# Values estimated by a neural network for known or invented materials (not simulated directly)

[ML-r²SCAN with HSE06 band edges] orthorhombic Mg2VN3 (Cmc21, no. 36), nitrogen self-interstitial (N_i) (remark: further charges may be stable): E(0/−1) - E_VBM = 2.27 eV
[ML-HSE06] tetragonal YPO4 (yttrium phosphate) (I41/amd, no. 141), substitutional carbon on the oxygen site (C_O) (remark: further charges may be stable): E(0/−1) - E_VBM = 4.23 eV
[ML-r²SCAN with HSE06 band edges] rhombohedral ZnGaSbSe (R3m, no. 160), substitutional iron on the zinc site (Fe_Zn) (remark: further charges may be stable): E(0/−1) - E_VBM = 0.89 eV
[ML-r²SCAN with HSE06 band edges] NaBaPdCl3 (P63/mmc), Na vacancy (remark: further charges may be stable): E(0/−1) - E_VBM = 0.78 eV
[ML-DD-RSH-CAM] orthorhombic BaPt2Se3 (C2221, no. 20), substitutional potassium on the barium site (K_Ba) (remark: further charges may be stable): E(0/−1) - E_VBM = 0.04 eV
[ML-HSE06] tetragonal Ga2AsP (P-4m2, no. 115), substitutional carbon on the arsenic site (C_As) (remark: further charges may be stable): E(0/−1) - E_VBM = 0.02 eV
[ML-r²SCAN+rVV10 with HSE06 band edges] ZnCaTe2 (I-42d), Te on Zn's site (remark: further charges may be stable): E(0/−1) - E_VBM = 1.52 eV
[ML-HSE06] monoclinic CdZnS4 (P21/c, no. 14), substitutional silver on the cadmium site (Ag_Cd) (remark: further charges may be stable): E(0/−1) - E_VBM = 0.27 eV
[ML-HSE06] trigonal In2TeO6 (indium tellurate) (P321, no. 150), substitutional platinum on the tellurium site (Pt_Te) (remark: further charges may be stable): E(0/−1) - E_VBM = 1.25 eV
[ML-DD-RSH-CAM] tetragonal ZnGaAlS4 (I-4, no. 82), gallium monovacancy (V_Ga) (remark: further charges may be stable): E(0/−1) - E_VBM = 1.96 eV
[ML-HSE06] CuZnGaS3 (C2221), Ga vacancy (remark: further charges may be stable): E(0/−1) - E_VBM = 0.48 eV
[ML-HSE06] rhombohedral Ba2BiSbO6 (R-3, no. 148), substitutional sodium on the barium site (Na_Ba) (remark: further charges may be stable): E(0/−1) - E_VBM = 0.01 eV
[ML-DD-RSH-CAM] MgTiO3 (R3c), Li on Mg's site (remark: further charges may be stable): E(0/−1) - E_VBM = 1.77 eV
[ML-HSE06] AuPS4 (P-1), N on S's site (remark: further charges may be stable): E(0/−1) - E_VBM = 1.04 eV
[ML-HSE06] monoclinic Ag2HgSiO3S (Cm, no. 8), sulfur monovacancy (V_S) (remark: further charges may be stable): E(0/−1) - E_VBM = 1.40 eV
[ML-DD-RSH-CAM] orthorhombic Mg2SiGeAsP3 (F222, no. 22), magnesium monovacancy (V_Mg) (remark: further charges may be stable): E(0/−1) - E_VBM = 0.68 eV
[ML-DD-RSH-CAM] cubic Ag3TaS4 (P-43m, no. 215), substitutional tungsten on the tantalum site (W_Ta) (remark: further charges may be stable): E(0/−1) - E_VBM = 2.83 eV
[ML-HSE06] tetragonal Mg2Cd3TeP4 (I-4m2, no. 119), tellurium monovacancy (V_Te) (remark: further charges may be stable): E(0/−1) - E_VBM = 1.08 eV
[ML-r²SCAN+rVV10 with HSE06 band edges] tetragonal MgSnSb2 (I-42d, no. 122), substitutional vanadium on the tin site (remark: further charges may be stable): E(0/−1) - E_VBM = 0.33 eV
[ML-HSE06] trigonal BaPaNbO6 (P-31c, no. 163), barium self-interstitial (Ba_i) (remark: further charges may be stable): E(0/−1) - E_VBM = 4.34 eV
[ML-r²SCAN with HSE06 band edges] barylite-1O (BaBe2Si2O7), substitutional nickel on the beryllium site (Ni_Be) (remark: further charges may be stable): E(0/−1) - E_VBM = 5.13 eV
[ML-HSE06] monoclinic CsAgBe2F6 (C2/c, no. 15), antisite cesium on the fluorine sublattice (Cs_F) (remark: further charges may be stable): E(0/−1) - E_VBM = 4.20 eV
[ML-r²SCAN+rVV10 with HSE06 band edges] MgZnSe2 (I-42d), Li on Mg's site (remark: further charges may be stable): E(0/−1) - E_VBM = 0.62 eV
[ML-HSE06] tetragonal CdGeP2 (cadmium germanium phosphide) (I-42d, no. 122), substitutional carbon on the phosphorus site (C_P) (remark: further charges may be stable): E(0/−1) - E_VBM = 0.02 eV
[ML-HSE06] tetragonal AgCd2InS4 (I-42m, no. 121), substitutional magnesium on the indium site (Mg_In) (remark: further charges may be stable): E(0/−1) - E_VBM = 0.10 eV
[ML-r²SCAN with HSE06 band edges] trigonal Sr3Y2O6 (P-3m1, no. 164), substitutional thallium on the strontium site (Tl_Sr) (remark: further charges may be stable): E(0/−1) - E_VBM = 2.45 eV
[ML-r²SCAN with HSE06 band edges] tetragonal ScY7O12 (P42/n, no. 86), scandium self-interstitial (Sc_i) (remark: further charges may be stable): E(0/−1) - E_VBM = 5.31 eV
[ML-HSE06] ZnCO3 (R-3), Zn on C's site (remark: further charges may be stable): E(0/−1) - E_VBM = 1.63 eV
[ML-HSE06] rhombohedral Zn2SeS (R3m, no. 160), substitutional lithium on the zinc site (Li_Zn) (remark: further charges may be stable): E(0/−1) - E_VBM = 0.07 eV
[ML-HSE06] hexagonal CdTe (cadmium telluride) (P63mc, no. 186), substitutional tin on the tellurium site (Sn_Te) (remark: further charges may be stable): E(0/−1) - E_VBM = 1.00 eV
[ML-r²SCAN with HSE06 band edges] rhombohedral Al7S10 (R32, no. 155), aluminum monovacancy (V_Al) (remark: further charges may be stable): E(0/−1) - E_VBM = 1.17 eV